A fitted model's guesses for real and hypothetical materials.

Compound, Space group, Functional, Remark, Highest-frequency Γ mode without LO–TO splitting [1/cm]
Co₄MnS₈, F4̄3m, ML-r2SCAN meta-GGA, without LO-TO splitting, 384
Mg₂₄N₁₅P, R3̄, ML-r2SCAN meta-GGA, without LO-TO splitting, 653
NbPd₃, Pm3̄m, ML-r2SCAN meta-GGA, without LO-TO splitting, 185
InNiS₂, C2/m, ML-r2SCAN+rVV10, without LO-TO splitting, 346
As₄Fe₃LaO₁₅, I4/m, ML-r2SCAN+U, without LO-TO splitting, 888
Mg₁₅P₃₂Sn₁₆Zn, I4₁32, ML-r2SCAN meta-GGA, without LO-TO splitting, 373
C₇H₈BNO₂, P2₁2₁2₁, ML-r2SCAN meta-GGA, without LO-TO splitting, 3369
CoCrMo2O8, P2/c, ML-r2SCAN+U, without LO-TO splitting, 849
HfTiFe4, P-3m1, ML-r2SCAN meta-GGA, without LO-TO splitting, 370
GdITe, P4/nmm, ML-r2SCAN+rVV10, without LO-TO splitting, 155
yttrium oxide chloride, C2/m, ML-r2SCAN+rVV10, without LO-TO splitting, 554
Mn3Si, P63/mmc, ML-r2SCAN meta-GGA, without LO-TO splitting, 336